# ML estimates (not calculations)

We ran ML-r2SCAN on Ir2 La1 Nb1 Ta1 (I-4m2, No. 119) and found that its elastic constant C44 is 46 GPa.

We ran ML-r2SCAN+rVV10 on La5 Sb14 Sn16 Tm3 (R32, No. 155) and found that its elastic constant C44 is 31 GPa.

We ran ML-r2SCAN+rVV10 on Ta3MoPtS7 (R3m) and found that its elastic constant C44 is 24 GPa.

We ran ML-r2SCAN on Cd1 In4 Pd5 Tb1 (P-4m2, No. 115) and found that its elastic constant C44 is 41 GPa.

When Al2 Ba1 Ca2 P4 (C2/m, No. 12) is calculated with ML-r2SCAN+rVV10, the elastic constant C44 is 30 GPa.

When Bi2 O4 V1 (P-1, No. 2) is calculated with ML-r2SCAN+U, the elastic constant C44 is 29 GPa.

When Al4 O9 P2 (Pbam, No. 55) is calculated with ML-r2SCAN, the elastic constant C44 is 93 GPa.

We ran ML-r2SCAN on Sr3In7Ga2 (Cmmm) and found that its elastic constant C44 is 20 GPa.

When Hf1 S1 V2 (Cmcm, No. 63) is calculated with ML-r2SCAN, the elastic constant C44 is 97 GPa.

We ran ML-r2SCAN+U on Cs2 F6 Rb1 Sc1 (Fm-3m, No. 225) and found that its elastic constant C44 is 8 GPa.

When YAuAl (P-62m) is calculated with ML-r2SCAN, the elastic constant C44 is 68 GPa.

When Ba1 Ca1 O4 (P4/mbm, No. 127) is calculated with ML-r2SCAN, the elastic constant C44 is 38 GPa.